However they are worded, all statements below give machine-learned estimates of the named method's results, not calculations or measurements. Some random noise has been added.

The predicted relaxed work of separation for Co(0001)/ZrO2(-111) (baddeleyite structure) with Cl at 0.18 monolayer coverage between film and substrate (remark: not checked against measurements), using estimated r2SCAN, is 0.1 J/m2.
For the vacancy-dopant cluster binding energy (amount by which the neutral cluster lies below all its isolated neutral parts) of a dopant-vacancy complex of composition InS3V in Si (Fd-3m), estimated HSE06 yields about 9.20 eV.
For the N interstitial at the interface that Ge(001) forms with MoSi2 (remark: an idealized interface), the segregation energy (minimum dopant energy over interface sites minus its energy within the semiconductor) expected from estimated r2SCAN is -2.2 eV.
Q: What is the estimated r2SCAN relaxed work of separation for the interface between Ni(001) and Ta-ended TaN(0001) (ε-TaN structure) containing O at an areal density of 7.5 nm^-2 (remark: not checked against measurements)? A: 2.1 J/m2.
The estimated r2SCAN result for the interfacial dopant segregation energy of an interface between Zr5Si3 (Mn5Si3 type) and Si(111) containing a single F interstitial (remark: an idealized interface) is -2.48 eV.
With exchange and correlation described by estimated r2SCAN, the work of separation (relaxed separated slabs minus the joined interface, per unit area, with the impurity on its preferred side) for Na(110) bonded to BaO(001) (rock salt structure) with F at a dose of 5.7e14 cm^-2 in between (remark: not checked against measurements) is about 0.5 J/m².
We consider the complex formed when an extra Ti atom between lattice sites joins the dopant-decorated vacancy Te2V in Si (Fd-3m), for which the estimated HSE06 interstitial trapping energy (energy before capture minus energy after, neutral charge states throughout) is 2.08 eV.
For the pair binding energy (neutral charge states, negative if unbound) for a substitutional Zn atom next to interstitial Fe in silicon, the estimated HSE06 value is about 1.9 eV.
If you need the energy of segregation (dopant at the optimal interface site minus dopant in the semiconductor) for the Zn-on-Si substitution at the boundary between SiGe(110) and a film of Gd3Si5 (remark: an idealized interface), estimated r2SCAN gives -1.5 eV.
The estimated r2SCAN value of the relaxed work of adhesion for the Ag(111)-on-LaAlO3(10-14) (rhombohedral perovskite structure) interface carrying 13.6 atoms of H per square nanometre (remark: not checked against measurements) is about 0.28 J/m2.
The separation energy per unit area (after relaxation, impurity kept on the side that minimizes the energy) that estimated r2SCAN assigns to the RuAl(110)/MoB(112) (α-MoB structure) stack with 11.7 atoms/nm² of S between the layers (remark: not checked against measurements) is 1.5 J/m².
The estimated HSE06 number for the capture energy (drop in energy on adding one neutral interstitial to the neutral cluster) of a monovacancy with four Zn substituted in its first shell in silicon after capturing Al at an interstitial site is about 2.76 eV.
